Estimated by a model fitted to DFT

Formula & Symmetry & Case & Method & Remark & Result \\
\hline
2H-WS2 & P63/mmc & N on S's site next to Na on W's site & ML-estimated HSE06 & - & binding energy at E_F = the conduction band's bottom -0.86 eV \\
2H-WSe2 & P63/mmc & W vacancy paired with interstitial Cr & estimated HSE06 & shallow levels aren't counted & position of the -1/-2 level above the VBM 1.35 eV \\
hexagonal BN & - & substitutional Sr on the B sublattice paired with a missing B atom & ML-HSE06 & - & complex binding energy, Sr_B(0) + v_B(0) → Sr_B–v_B(0) 5.17 eV \\
diamond & - & 1NN complex of a single Cr atom replacing C with a single O atom replacing C & surrogate HSE06 & shallow levels aren't counted & thermodynamic charge transition level (+2/+1) from the valence band 1 eV \\
cubic ceria & - & carbon incorporated on the oxygen sublattice neighboring vanadium at an interstitial site & surrogate HSE06 & shallow levels aren't counted & transition level above valence band (+7/+5) 1.65 eV \\
β-Ga2O3 & - & Br_O-Ge_Ga complex & estimated HSE06 & - & binding energy (positive if they attract) (between neutral defects) -0.48 eV \\
anatase TiO2 & - & C on Ti's site next to P on Ti's site & estimated HSE06 & shallow levels aren't counted & (+3/+2) level measured from the valence band maximum 0.54 eV \\
bixbyite Y2O3 & - & Zn on Y's site next to Zn on Y's site & ML-predicted HSE06 & - & binding energy with pair and constituents neutral 1.11 eV \\
monoclinic HfO2 & - & interstitial Hf next to interstitial Li & ML-estimated HSE06 & shallow levels aren't counted & transition level above valence band (+4/+3) 3.49 eV \\
monoclinic ZrO2 & - & W at a site normally held by Zr in the first coordination shell of one H atom in an interstitial position & ML-estimated HSE06 & - & reaction energy gain for W_Zr(+1) + H_i(+1) → W_Zr–H_i(+2) -0.02 eV \\
germanium & - & P_Ge-Na_i complex & ML-predicted HSE06 & - & binding energy for P_Ge(+1) + Na_i(+1) → P_Ge–Na_i(+2) -0.36 eV \\
CuAu-I ordered InGaAs2 & - & Mg on Ga's site next to Si on As's site, an ordered alloy & ML-estimated HSE06 & - & energy gain upon Mg_Ga(-1) + Si_As(-1) + 2 h⁺ → Mg_Ga–Si_As(0) -0.01 eV \\